Read every value below as a machine-learned estimate of what the stated method would give, not as a calculation or measurement. Some random noise has been added.

When Ge-site P complexed with an interstitial O atom ($\mathrm{P_{Ge}}$–$\mathrm{O_{i}}$) in zinc-blende SiGe (an ordered alloy) is treated with ML-estimated DFT-HSE06, the binding energy (positive if they attract) (between neutral defects) is 0.44 eV.
What does ML-estimated DFT-HSE06 give for the pairing energy (neutral defects, positive means attraction) of nitrogen on the germanium site paired with the chromium interstitial in zincblende SiGe (alloy with ordered site occupancy)? 2.3 eV.
The ML-estimated DFT-HSE06 value of the binding energy E_b (energy cost of separating the pair) for neutral pair from neutral constituents for Ag on Si's site next to Cu on Si's site in zinc-blende SiGe (F-43m, an ordered alloy) is 0.0 eV.
When a complex of an Au substitutional and a N substitutional (AuSi–NSi) in diamond cubic Si is treated with ML-estimated DFT-HSE06, the binding energy E_b (neutral pair from neutral constituents, energy released on pairing) is 1.9 eV.
What does ML-estimated DFT-HSE06 give for the neutral-interstitial binding energy of diamond cubic Si (Fd-3m) containing Cu at an interstitial site attached to the vacancy-dopant cluster In4V? about 1.5 eV.
Our ML-estimated DFT-HSE06 estimate of the interstitial binding energy (relative to the existing neutral cluster and a distant neutral interstitial, positive if bound) for interstitial Cu trapped by a dopant-vacancy complex of composition Te3V in diamond cubic elemental silicon is about 1.66 eV.
For the binding energy of the added interstitial for the S3V cluster in diamond cubic Si after capturing interstitial Nb (remark: all defects neutral), the ML-estimated DFT-HSE06 value is 1.6 eV.
ML-estimated DFT-HSE06 binding energy of the complex for neutral pair from neutral constituents (positive if bound) for the Au(i)-Al(i) complex in diamond-cubic germanium: 1.7 eV.
The Eb (neutral pair from neutral constituents, > 0 is attractive) that ML-estimated DFT-HSE06 assigns to a complex of a substitutional gallium impurity at the germanium site and a substitutional manganese impurity at the silicon site in zincblende Si0.5Ge0.5 (atomically ordered alloy) is 0.8 eV.
Q: What is the ML-estimated DFT-HSE06 binding energy (positive if they attract) (between neutral defects) for O at the Ge position next to an interstitial vanadium atom in zinc-blende Si0.5Ge0.5 (F-43m, #216, alloy in an ordered configuration)? A: 2.7 eV.
If you need the association energy (neutral defects, > 0 is attractive) for Bi on Ge's site next to interstitial Cl in diamond-cubic Ge (Fd-3m), ML-estimated DFT-HSE06 gives 0.5 eV.
In ML-estimated DFT-HSE06, the binding energy (positive if they attract) (between neutral defects) associated with a lanthanum atom occupying a silicon lattice site next to an indium atom occupying a germanium lattice site (La<sub>Si</sub>–In<sub>Ge</sub>) in zinc-blende Si<sub>0.5</sub>Ge<sub>0.5</sub> (No. 216, ordered alloy structure) is 0.4 eV.
Estimated binding energy (positive if they attract) (between neutral defects) for Ba on Ge's site next to Nb on Si's site in zinc-blende SiGe (F-43m, an ordered alloy) (ML-estimated DFT-HSE06): 2.96 eV.
